Sb3Ir2Br4O2 (P-31m)
functional: ML-HSE06
predicted bandgap energy: 0.8 eV

sodium lithium carbide (NaLiC12) (#47)
functional: ML-HSE06
predicted bandgap energy: 0.0 eV

lead tin oxide (PbSnO4) (#13)
functional: ML-GW (G0W0@r2SCAN)
predicted bandgap energy: 1.7 eV

Hg-In compound HgIn (#123)
functional: ML-HSE06
predicted bandgap energy: 0.0 eV